The following values are all machine-learning estimates of the named functional's results, rather than calculations or measurements. Some random noise has been added.

Turning to SrHfO3 (001) covered first with 12.8 atoms/nm² of Ti and then with RuAl (110) (remark: not checked against measurements), the surrogate r²SCAN relaxed work of adhesion amounts to 2.09 J m-2.
For the Li_i defect in the interfacial region of W/Ge (111) (remark: an idealized interface), we find the surrogate r²SCAN segregation energy (energy change on moving the dopant from inside the semiconductor to its most stable interface site) to be -0.7 eV.
For the nickel-zinc pair (Niᵢ–Zn_Ge) in zinc blende SiGe (alloy with ordered site occupancy), the pairing energy (energy cost of separating the pair) for neutral defects at the surrogate HSE06 level of theory is 1.62 eV.
Based on surrogate r²SCAN, the interfacial dopant segregation energy for Al on the Si sublattice located at the Si (100)/Pt5Ga3 boundary (remark: an idealized interface) is estimated at -1.8 eV.
Note on an interstitial O atom at an interface site in the Sc0.9Hf0.1O1.55/Si (100) stack (remark: an idealized interface; a learned potential made the glass): energy of segregation (dopant at the optimal interface site minus dopant in the semiconductor) with surrogate r²SCAN is about -1.39 eV.
Checked the surrogate HSE06 binding energy (energy cost of separating the pair) for neutral defects for Sr on Ge's site next to Sr on Ge's site in diamond-cubic Ge (Fd-3m) and got 2.17 eV.
Applied to Mo (110) on V-terminated V3Si (001) with 8.0e14 F atoms per square centimetre between them (remark: this method has passed no lab check, and failed one on pairs that react), surrogate r²SCAN+rVV10 gives the work of separation as 1.61 J m-2.
For S on C's site next to interstitial vanadium in C (Fd-3m), the surrogate HSE06 pairing energy for neutral pair from neutral constituents (> 0 is attractive) is about 1.4 eV.
